# Neural-network predictions for real and hypothetical materials

| Compound | Space group | Case | Method | Result |
|---|---|---|---|---|
| rhombohedral gallium tribromide | R3̄c, #167 | temperature: 300 | ML-r2SCAN | average lattice thermal conductivity κL at room temperature without isotope scattering (Boltzmann transport equation, r2SCAN) 1.4 W m-1 K-1 |
| trigonal BaZnSiRhO₇ | P312, #149 | for T = 300 K | ML-r2SCAN | lattice contribution to thermal conductivity in the isotopically pure limit 3.1 W m-1 K-1 |